Crystal & Space group & System & Functional & Remark & Result \\
\hline
RbSCN (rubidium thiocyanate) & Ima2 & - & ML-DFT-r2SCAN & - & hole density-of-states effective mass 5.5 m₀ \\
CdHgS2 & Pna21 & Hg vacancy, in the growth that favours it most & ML-r²SCAN with HSE06 band edges & further charges may be stable & ΔE$_f$(q = +1) with the Fermi energy at the VBM 1.49 eV \\